Crystal; Symmetry; Method; Result
EuIn3(BO3)4; C2; ML-r²SCAN and HSE06; highest figure of merit for piezoelectric energy harvesting 23.2 GPa
R-3m MgCN2(01-12) on Fm-3m ScN(100); -; ML-r²SCAN+rVV10 with HSE06 band edges; conduction-band edge of MgCN2 above that of ScN 2.1 eV